Estimates, from a fitted model

Columns: ML-estimated atomic volume [Å³]; ML-estimated thermal conductivity [W/(m K)]; ML-estimated heat of formation [eV/atom]
NiH₇C₂VO₈: 9.3 2.00 -1.20
La₉Sb₁₆Cl₃ [P6₃/m]: 29 7.4 -1.26
Mn₅H₇PdClO₂: 11.0 2.65 -0.74
K8H5ICl3OF2: 23 0.97 -1.71
Ca2CdNi2: 21 43.4 -0.21
HgH5C6Br2N1.9O0.1: 14.1 1.45 0.00
GaBi₂BrO₄ [P4/mmm]: 16.1 1.62 -1.55
GdYP: 25 6.3 -1.28
Rb₂Ag₂B₂O₅: 16.3 1.24 -1.83
Ca₂Ti₂Bi₂OF₂: 19.0 1.45 -2.27
Ti₀.₂Sn₀.₈Te₂: 31 0.72 -0.33
FeS(MnO4)2: 12.1 3.71 -1.77
MgLiH₃: 9.3 6.5 -0.32
CrCo₂B₂: 8.7 10.3 -0.33
C5I4: 25 2.60 0.38
KSn₄SO₃F₉: 16.2 1.14 -2.33
Sr₂H₃PO₆: 11.6 1.51 -2.45
Fe₂Ta₅: 16.0 15.2 -0.07
Ag₃AsSO₁₅ [P2₁2₁2₁]: 16.7 2.35 -0.41
GaSe₀.₅Te₀.₅: 27 7.7 -0.68
K₄Hf₂PO₄F₉: 15.6 0.98 -3.39
CdPtS₃: 20 4.09 -0.49
ErB₁₄Au: 8.7 37.7 -0.23
CaPb₂: 30 22.8 -0.45
Zn₂AlP₂: 18.4 4.73 -0.48
Mn₂Ga₃Si₃O₁₂: 12.1 3.36 -2.63
Cs₂SO₃: 23 0.91 -1.94
Sr₄MnAl₂S₆F₄: 19.3 1.56 -2.67
Ti2W3H24O12F12: 9.7 1.55 -1.57
Sb₂Br: 32 1.14 -0.27
Co₀.₁₃Cd₀.₈₇I₂: 36 0.67 -0.62
Cu₂C₃Si₄H₅SCl: 13.7 2.82 -0.23